Machine-learning estimates, not calculations

Formula; Theory; Work of separation (WoS) [J m⁻²]
rhombohedral perovskite LaCuO3 (10-14) on top of monoclinic Nb2Se (100); estimated r²SCAN+rVV10; 3.2
P-31m BaSb2O6(11-20) on Fdd2 PdF4(100); estimated r²SCAN+rVV10; 2.1
tetragonal Ba2OTe (001) on top of tetragonal Zr3GeO8 (001); estimated r²SCAN+rVV10; 0.7
TaN (11-20) (P-6m2) on top of face-centered cubic Pt (111); estimated r²SCAN+rVV10; 4.3